ML-r2SCAN gives monoclinic CrGd2O6 (C2/c) an electronic polarizability of 15.1 Å³ per formula unit. ML-r2SCAN gives hexagonal CaMgMnN2 (P-6) a magnetisation μ0M of 0.002 T.